Estimated by a model fitted to DFT

formula	symmetry	system	functional	remark	result
wurtzite GaN	P63mc	Be_Ga-Cl_i pair	estimated HSE06	shallow levels aren't counted	transition level above valence band (+1/0) 0.13 eV
rock-salt MgO	-	Be in place of one Mg atom paired with a Cu interstitial	ML-estimated HSE06	shallow levels aren't counted	transition level above valence band (0/-1) 5.49 eV
β-Si3N4	-	rhenium atom occupying a silicon site next to silicon in place of one nitrogen atom	ML-predicted HSE06	shallow levels aren't counted	energy of the +1/0 transition above the valence band top 2.66 eV
monoclinic HfO2	-	Na atom occupying a Hf site paired with a C interstitial	ML-predicted HSE06	shallow levels aren't counted	-1/-2 ionization level above the VBM 3.73 eV
α-quartz SiO2	-	Ga atom occupying a Si site paired with a N_i interstitial	estimated HSE06	shallow levels aren't counted	thermodynamic charge transition level (+2/+1) from the valence band 0.28 eV
zinc-blende InP	F-43m	complex of a single Ti atom replacing In and interstitial Ni at nearest-neighbour separation	ML-HSE06	shallow levels aren't counted	location of ε(+2/+1) above the valence band edge 0.03 eV
zinc-blende GaAs	-	V_As-Li_i complex	estimated HSE06	shallow levels aren't counted	ε(0/-2) above the valence band maximum 1.24 eV
HfZrO4	Pc	single P atom replacing Zr and the C-on-O substitution side by side, an ordered alloy	ML-predicted HSE06	shallow levels aren't counted	energy of the +5/+3 transition above the valence band top 2.64 eV
w-AlN	-	Sr_Al substitutional defect with substitutional Sr on the Al site as its nearest neighbour	ML-predicted HSE06	shallow levels aren't counted	-1/-2 level, VBM-referenced 1.96 eV
rutile SnO2	-	nearest-neighbour configuration of the S_O substitutional defect and one Ta atom in place of a host Sn atom	estimated HSE06	shallow levels aren't counted	ε(+3/+1) above the valence band maximum 1.04 eV
β-Ga2O3	-	Re_Ga substitutional defect adjacent to Te at a site normally held by O	estimated HSE06	shallow levels aren't counted	location of ε(+5/+3) above the valence band edge 0.9 eV
θ-Al2O3	-	Be on Al's site next to interstitial Fe	surrogate HSE06	shallow levels aren't counted	ε(+1/0) above the valence band maximum 2.95 eV
m-ZrO2	-	Fe_Zr-Hf_Zr complex	ML-HSE06	shallow levels aren't counted	E(-1/-2) − E_VBM 3.36 eV
bulk 2H-MoS2	-	single Ta atom replacing Mo adjacent to a single Re atom replacing Mo	ML-predicted HSE06	shallow levels aren't counted	thermodynamic charge transition level (0/-1) from the valence band 1.42 eV
cubic Sc2O3	-	B at a site normally held by Sc next to a single La atom replacing Sc	ML-HSE06	shallow levels aren't counted	(-2/-4) level measured from the valence band maximum 5.69 eV
h-BN	-	I-on-N substitution paired with Hf occupying one B site at nearest-neighbour distance	surrogate HSE06	shallow levels aren't counted	transition level above valence band (0/-1) 4.69 eV